| Compound | Space group | Method | Cohesive energy [eV/atom] |
|---|---|---|---|
| ordered Ba₂NBr₀.₈Cl₀.₂ | R3̄m | ML-DFT-r2SCAN | 4.06 |